Estimates, from a fitted model

For each compound: ML-estimated volume per atom [Å³]; ML-estimated bulk modulus K [GPa]; ML-estimated fusion temperature [kelvins]
NaLiO: 11.0 62 1261
F₂Ti₀.₈V₀.₂: 11.9 91 1394
YBaNi₄O₇: 12.0 130 1916
Sm₂TiNiO₆: 11.7 171 2213
InGa₂: 21 54 380
NaH7(ZnO3)2: 10.0 32.5 667
Mo₈SbAuBr₉: 25 25.3 882
PbSbCl₄NO: 25 19.4 523
BH12I3N2O2: 13.6 13.2 465
ZnCu2H7Se3NO8: 11.0 38.5 671
Ce₄GaSbO₉ (Aea2): 15.4 111 1899
GeH₆SCl₄O₂ (P2₁/c): 16.4 10.8 333
SmVBr₅S₁₆: 27 14.3 592
TbAuO3: 13.6 141 1736
MnH₉C₃N₂O₄: 9.4 21.7 528
Na₉Sc₃V₈O₂₉ (P3̄c1): 13.8 52 1179
CeTe6H4N2O7: 17.1 26.1 743
KAsF₄ (P2₁): 17.1 13.1 471
CeBiS₃: 25 58 1495
Zn4K5Ge5H4S17N (I-4m2): 23 27.1 879
KSi₂FeH₂O₇: 12.1 56 1064
RbHgPO₄: 15.8 48.6 984
Na₀.₉Li₀.₁SeCN: 21 14.6 533
Sr3Si(PSe4)2: 27 34.5 1150